Estimated by a model fitted to DFT

ML-hybrid DFT (HSE06) predicts that Be substituting for Ga neighboring Re substituting for Ga in β-Ga₂O₃ (remark: shallow levels aren't counted) has a (+/0) donor level below the conduction band of 1.24 eV.